Surrogate-model predictions

Compound; Symmetry; System; Method; Result
crystalline InGaZnO4, with Ga and Zn ordered in rows; -; B on the In sublattice next to the Zn-on-Ga substitution; surrogate HSE06; binding energy (attraction positive) for B_In(+1) + Zn_Ga(0) → B_In–Zn_Ga(+1) 0.45 eV
θ-Al2O3; -; S on the O site next to a H atom at an interstitial site; ML-predicted HSE06; stabilization energy of the pair in S_O(0) + H_i(+1) → S_O–H_i(+1) 0.34 eV
monoclinic ZrO2; -; nearest-neighbor pair of interstitial Cl and Cd substituting for Zr; ML-estimated HSE06; binding energy of the complex formed via Cd_Zr(-1) + Cl_i(+1) → Cd_Zr–Cl_i(0) 1.26 eV
4H-SiC; P63mc; Sb on Si's site next to interstitial H; surrogate HSE06; binding energy (positive if they attract) (between neutral defects) 2.6 eV
alpha-quartz SiO2; -; nearest-neighbor pair of a F interstitial and a vacancy on the O site; ML-HSE06; binding energy (positive if they attract) (v_O(0) + F_i(-1) → v_O–F_i(-1)) 0.49 eV
m-HfO2; -; complex of Cd occupying one Hf site and one O atom in an interstitial position at nearest-neighbour separation; ML-estimated HSE06; binding energy for Cd_Hf(-2) + O_i(-2) → Cd_Hf–O_i(-4) -0.55 eV
rutile SnO2; -; La in place of one Sn atom paired with interstitial F; ML-predicted HSE06; association energy for La_Sn(+1) + F_i(0) → La_Sn–F_i(+1) 1.14 eV
beta-Ga2O3; C2/m; Cd on Ga's site next to Fe on Ga's site; ML-estimated HSE06; complex binding energy for total charge -1 0.05 eV
wurtzite ZnO; -; C_O-Fe_i pair; ML-HSE06; binding energy of the neutral pair 2.06 eV
molybdenite (MoS2); P63/mmc; Ge on Mo's site next to interstitial H; surrogate HSE06; neutral-state association energy 1.55 eV
bixbyite In2O3; Ia-3; nearest-neighbour pair of the W_In substitutional defect and Mn at an interstitial site; ML-HSE06; binding energy of the pair in charge state +2 0.64 eV
cubic BAs; -; Be at a B site next to S in place of one As atom; ML-predicted HSE06; binding energy (positive if they attract) (between neutral defects) 2.99 eV
diamond cubic Si; Fd-3m; one Pd atom in place of a host Si atom as a nearest neighbour of Ge on the Si sublattice; estimated HSE06; energy lowering upon pairing, Ge_Si(0) + Pd_Si(+2) → Ge_Si–Pd_Si(+2) 0.04 eV
wurtzite GaN; P63mc; Ta_Ga-Zr_Ga pair; ML-estimated HSE06; association energy for Ta_Ga(+1) + Zr_Ga(+1) → Ta_Ga–Zr_Ga(+2) -0.21 eV
wurtzite AlN; -; Cd_Al-S_N complex; ML-HSE06; charge-conserving binding energy for Cd_Al(0) + S_N(+1) → Cd_Al–S_N(+1) 0.26 eV
SiGe, ordered as zinc blende (the real alloy is random); -; silicon on the germanium site next to a beryllium interstitial; ML-estimated HSE06; binding energy (positive if they attract) (between neutral defects) 0.54 eV